Surrogate-model predictions

According to surrogate r2SCAN+rVV10, monoclinic ScTaO4(110)/cubic Sc4C3(110) has an interface separation energy of 2.44 J/m². According to surrogate r2SCAN+rVV10, Fd-3m Ca2Ta2O7(110) on Fd-3m La2Zr2O7(110) has an interface separation energy of 2.84 J/m². At the surrogate r2SCAN+rVV10 level, Pnma Ba3GeO(010) on Cmc21 Ge2ON2(110) shows an interface separation energy of 2.68 J/m². According to surrogate r2SCAN+rVV10, tetragonal Mo2B(101)/cubic LuRh2(111) has an interface separation energy of 4.63 J/m². According to surrogate r2SCAN+rVV10, cubic antiperovskite Sr3BiN(110)/trigonal TiS2(0001) has an interface separation energy of 1.16 J/m². At the surrogate r2SCAN+rVV10 level, a La(111)/zinc blende-structured BN(110) stack (remark: this method failed its lab check) shows a work of interfacial separation per unit area of 1.77 J/m². At the surrogate r2SCAN+rVV10 level, Im-3m Mo(110) on Ia-3 Gd2O3(110) (remark: this method failed a lab check: work of separation) shows an interface separation energy of 1.92 J/m². According to surrogate r2SCAN+rVV10, R-3m CdCl2(0001) on Fd-3m Ge(100) has an interface separation energy of 0.2 J/m².